Ta₄BTe₈(110) [#55]
functional: ML-r2SCAN
ΔE_CH₃* (r2SCAN): 0.84 eV

Mg4CdGa5Rh10 [Immm], (011) surface
functional: ML-RPBE
RPBE Ead(CO): -1.88 eV

Pd₂Pt₂Au₃(101̄) [#12]
functional: ML-r2SCAN
ΔE_CO* (r2SCAN): -1.92 eV

HfZn₂(101̄1) [#191]
functional: ML-RPBE
RPBE adsorption energy of C: 1.83 eV